| crystal | symmetry | theory | phonon free energy at 100 K [meV atom⁻¹] |
|---|---|---|---|
| Li7In | Fm-3m | ML-DFT-r2SCAN | 37.4 |
| tetragonal LaZrSn | I4/mmm | ML-DFT-r2SCAN | 13.7 |
| monoclinic Ta₈Al₃GeC₃O | C2 | ML-DFT-r2SCAN | 50.4 |
| monoclinic Cs₂KScF₆ | P2₁/c | ML-DFT-r2SCAN | 29.8 |
| monoclinic Th₃Zr₂Ti₅O₂₀ | C2 | ML-DFT-r2SCAN | 65.5 |
| trigonal SrCaNiGe₂ | P-3m1 | ML-DFT-r2SCAN | 21.4 |
| cubic CrMn | Pm-3m | ML-DFT-r2SCAN | 31.0 |
| CsHgCl3 | Pnma | ML-r2SCAN+rVV10 | 8.5 |
| monoclinic CoGaSeS | Cc | ML-DFT-r2SCAN | 31.6 |
| monoclinic CaAs₂Se₄ | P2₁/c | ML-DFT-r2SCAN | 19.5 |
| tetragonal BeCa₄S₅ | I-4 | ML-r2SCAN+rVV10 | 39.8 |
| orthorhombic barium monogermanide (BaGe) | Cmcm | ML-DFT-r2SCAN | 9.7 |
| cubic dipotassium monoxide (K₂O) | Fm-3m | ML-r2SCAN+rVV10 | 27.0 |
| CuMnHfS4 | Imma | ML-DFT-r2SCAN | 33.1 |
| tetragonal TaFe₃ | I4/mmm | ML-DFT-r2SCAN | 33.6 |
| orthorhombic SnGeSeS | Pnma | ML-r2SCAN+rVV10 | 19.4 |
| monoclinic GeBeO₄ | C2/m | ML-r2SCAN+U | 93.2 |
| LuBi2O4Br | P4/mmm | ML-DFT-r2SCAN | 42.9 |
| monoclinic CoV₃O₈ | Cm | ML-r2SCAN+U | 72.6 |
| orthorhombic HfTi₃Al₆ZnO₁₈ | Pbca | ML-DFT-r2SCAN | 81.6 |
| monoclinic Hf₂Au₆In | C2/m | ML-DFT-r2SCAN | 8.0 |
| hexagonal Ti₄SnN₃ | P6₃/mmc | ML-DFT-r2SCAN | 62.0 |
| monoclinic Ba₅Bi₂S₁₀ | Cc | ML-DFT-r2SCAN | 20.8 |
| monoclinic SrAgBiS₃ | P2₁/m | ML-r2SCAN+rVV10 | 19.3 |